Crystal  Functional  Remark  Barrier height Φ_Bn [eV]
NbNi₃/CdZnTe₂(110) Schottky contact  ML-r2SCAN with HSE06 band edges  this method failed a lab check  0.5
Pt₃Sn/c-BN(001) Schottky contact  ML-r2SCAN with HSE06 band edges  this method failed a lab check  3.4
Au₅Sn/AlGaSb₂(001) Schottky contact  ML-r2SCAN with HSE06 band edges  this method failed a lab check  0.5
Pd₃P/CdSe(000-1) Schottky contact  ML-r2SCAN with HSE06 band edges  this method failed a lab check  0.2
Lu₃Si₅/β-Ga₂O₃(-201) Schottky contact  ML-r2SCAN with HSE06 band edges  this method failed a lab check  -0.4
ErGa₃/AlGaN₂(10-10) Schottky contact  ML-r2SCAN with HSE06 band edges  this method failed a lab check; 4f levels left out  1.6
Sn/AlN(0001) Schottky contact  ML-r2SCAN with HSE06 band edges  this method failed a lab check  2.1
Nb₃In/GaN(000-1) Schottky contact  ML-r2SCAN with HSE06 band edges  this method failed a lab check  0.8
Ti3SiC2 on 3C-SiC(001)  ML-r2SCAN with HSE06 band edges  this method failed a lab check  0.2
ScNi2Ga on Ge(110)  ML-r2SCAN with HSE06 band edges  this method failed a lab check  0.4
Ca₅Si₃/β-Ga₂O₃(100) Schottky contact  ML-r2SCAN with HSE06 band edges  this method failed a lab check  0.1
PdAs2 on Si(110), with segregated S  ML-r2SCAN with HSE06 band edges  this method failed a lab check  0.4
Pd5In3 on c-BN(110)  ML-r2SCAN with HSE06 band edges  this method failed a lab check  2.4
NbB/GaP(100) Schottky contact  ML-r2SCAN with HSE06 band edges  this method failed a lab check  1.1
La₂Sb/Ge(110) Schottky contact  ML-r2SCAN with HSE06 band edges  this method failed a lab check  0.6
YCu₅/diamond(110) Schottky contact  ML-r2SCAN with HSE06 band edges  this method failed a lab check  4.2
Au3Cu on β-Ga2O3(001)  ML-r2SCAN with HSE06 band edges  this method failed a lab check  1.4
ScIr/Si(100) Schottky contact, with interfacial F  ML-r2SCAN with HSE06 band edges  this method failed a lab check  0.3
Nb₃Ga₂/GaN(000-1) Schottky contact  ML-r2SCAN with HSE06 band edges  this method failed a lab check  1.1
Hf₂Ga/GaN(000-1) Schottky contact  ML-r2SCAN with HSE06 band edges  this method failed a lab check  0.8
Ti₂Pd/SiGe(110) Schottky contact  ML-r2SCAN with HSE06 band edges  this method failed a lab check  0.6
Ta₅Si₃/CdSe(000-1) Schottky contact  ML-r2SCAN with HSE06 band edges  this method failed a lab check  0.1
Ti2Pd on GaP(001)  ML-r2SCAN with HSE06 band edges  this method failed a lab check  1.0